| Compound | Symmetry | Functional | Stiffness coefficient c44 [GPa] |
|---|---|---|---|
| monoclinic Mg3Pt2Th2 | C2/m, no. 12 | ML-r²SCAN | 43.5 |
| Ba4Cu3Hf | Pmm2 | ML-r²SCAN | 9.2 |
| trigonal CdBr2 | P-3m1, no. 164 | ML-r2SCAN+rVV10 | 6.1 |
| orthorhombic AlPd2Ca | Pmmn, no. 59 | ML-r²SCAN | 22.2 |
| Ba2SnWO6 | R-3 | ML-r²SCAN | 37.2 |
| Ag2WF6 | P-62m | ML-r²SCAN | 6.9 |
| trigonal FeRaSbO6 | P312, no. 149 | ML-r2SCAN+U and HSE06 | 36.0 |
| rhombohedral La2O3 | R-3, no. 148 | ML-r²SCAN | 41.8 |
| triclinic C18H20N6O6 | P-1, no. 2 | ML-r2SCAN+U | 8.2 |
| sodalite-type Al6Sr4O12S | - | ML-r²SCAN | 36.2 |
| orthorhombic Ag3MgBa4 | Pmm2, no. 25 | ML-r²SCAN | 9.5 |
| orthorhombic ScSrY3 | Fmmm, no. 69 | ML-r²SCAN | 21.0 |